Estimates, from a fitted model

# ML-estimated ε_0; ML-estimated high-frequency dielectric constant; ML-estimated highest Raman-active frequency [cm⁻¹]; ML-estimated Debye temperature [K]; ML-estimated melting point [K]
Fe6Mg4SO12 = 10.6, 3.62, 785, 510, 1588
PrBa4B3O10 = 12.3, 3.18, 1286, 324, 1754
CsAs0.5V0.5O3 = 8.3, 2.91, 983, 231, 975